The following values are all machine-learning estimates of the named functional's results, rather than calculations or measurements. Some random noise has been added.

Turning to one Na atom in an interstitial position and substitutional Au on the Si site in adjacent positions in the Si (Fd-3m) lattice, the ML-HSE06 pair dissociation energy (energy needed to split the neutral pair into isolated neutral defects) amounts to 1.8 eV.
The pair stabilization energy (energy saved by combining two neutral defects into a neutral complex) for the 1NN complex of a single S atom replacing Ge with the F_Ge substitutional defect in Ge (Fd-3m), according to ML-HSE06, is 1.9 eV.
Result for S at a site normally held by Ge next to Fe occupying one Si site in SiGe (F-43m), ML-HSE06 level, binding energy (energy released when two neutral defects form a neutral pair): 2.5 eV.
For the nearest-neighbour pair of one Au atom in an interstitial position and Mg on a host lattice site in Ge (remark: all defects neutral), ML-HSE06 gives the pairwise binding energy as 2.05 eV.
ML-HSE06 neutral complex binding energy for the Y_Ge substitutional defect next to substitutional Hf on the Ge site in SiGe (F-43m): 1.7 eV.
The ML-HSE06 functional places the stepwise interstitial binding energy for the complex formed when C at an interstitial site joins a dopant-vacancy complex of composition Sn4V in Si (remark: all defects neutral) at 3.5 eV.
For reference, the ML-HSE06 incremental interstitial binding energy for Si containing a single Zr interstitial attached to the GaV cluster (remark: all defects neutral) is about 3.2 eV.
We report the ML-HSE06 neutral complex binding energy for a defect pair in SiGe, ordered as zinc blende (the real alloy is random) with a single Be atom replacing Si next to the Sn_Si substitutional defect as 0.3 eV.
